## C4H3KCl2O2S (P2/c)
ML-r2SCAN+rVV10 results
predicted least direct gap slope with log volume: 0.72 eV

## Ga2TiSe6 (P2_1)
ML-r2SCAN meta-GGA results
predicted least direct gap slope with log volume: 0.79 eV

## Fe2Ca3O6 (I4/mmm)
ML-r2SCAN+U results
predicted least direct gap slope with log volume: 0.26 eV

## Ca4Ge3O10 (Pbca)
ML-r2SCAN meta-GGA results
predicted least direct gap slope with log volume: -7.14 eV

## InBiSe3 (Ama2)
ML-r2SCAN+rVV10 results
predicted least direct gap slope with log volume: 1.80 eV

## Mg5Si2Sn3W20N40 (P-1)
ML-r2SCAN+U results
predicted least direct gap slope with log volume: 0.15 eV

## MnHBr3 (Pnma)
ML-r2SCAN+rVV10 results
predicted least direct gap slope with log volume: 1.72 eV

## AgNb2KF12 (R-3)
ML-r2SCAN meta-GGA results
predicted least direct gap slope with log volume: 1.28 eV

## K2Ba4Bi2PAu3 (Fm-3m)
ML-r2SCAN+rVV10 results
predicted least direct gap slope with log volume: -1.14 eV

## Ca2Sn3O8 (C2221)
ML-r2SCAN+U results
predicted least direct gap slope with log volume: -5.44 eV

## CdCl2 (cadmium(II) chloride) (P4_2/mnm)
ML-r2SCAN+rVV10 results
predicted least direct gap slope with log volume: -2.00 eV

## NbLaBa2O6 (R-3)
ML-r2SCAN meta-GGA results
predicted least direct gap slope with log volume: -2.19 eV

## SrGeMoO6 (P3m1)
ML-r2SCAN meta-GGA results
predicted least direct gap slope with log volume: -0.45 eV

## V2Ca2BaO8 (R-3m)
ML-r2SCAN meta-GGA results
predicted least direct gap slope with log volume: -1.06 eV

## CuLaTeSe (P2_1/c)
ML-r2SCAN+rVV10 results
predicted least direct gap slope with log volume: 1.48 eV

## SnGa2MgO6 (C2/c)
ML-r2SCAN meta-GGA results
predicted least direct gap slope with log volume: -4.91 eV

## Bi2Al2HfCa2Te16 (P-3)
ML-r2SCAN+rVV10 results
predicted least direct gap slope with log volume: 0.92 eV

## Cs2P3 (Fmmm)
ML-r2SCAN+rVV10 results
predicted least direct gap slope with log volume: 0.51 eV

## BaCu2Si4O12 (P-1)
ML-r2SCAN meta-GGA results
predicted least direct gap slope with log volume: -1.05 eV

## Be3Zn20Ni2Se25 (P-1)
ML-r2SCAN meta-GGA results
predicted least direct gap slope with log volume: 0.42 eV

## Ba4AsPO (I4mm)
ML-r2SCAN meta-GGA results
predicted least direct gap slope with log volume: 1.63 eV

## SiTe3 (R3)
ML-r2SCAN+rVV10 results
predicted least direct gap slope with log volume: 2.16 eV

## AlLi5S4 (P2_1/m)
ML-r2SCAN meta-GGA results
predicted least direct gap slope with log volume: 1.24 eV

## Al3ScY2Se9 (P2_1/m)
ML-r2SCAN+rVV10 results
predicted least direct gap slope with log volume: 0.87 eV